Machine-learning estimates, not calculations

ML-predicted HSE06 predicts that a defect pair of interstitial Cl and interstitial Na in 4H-SiC (remark: shallow levels aren't counted) has a (2+/0) charge transition level above the VBM of 1.95 eV. ML-estimated HSE06 gives a defect pair of a substitutional La impurity at the Hf site and interstitial Mn in ferroelectric orthorhombic HfO$_2$ an association energy (> 0 is attractive) for $\mathrm{La_{Hf}}^{-}$ + $\mathrm{Mn_{i}}^{5+}$ ⇌ ($\mathrm{La_{Hf}}$–$\mathrm{Mn_{i}}$)$^{4+}$ of 1.26 eV.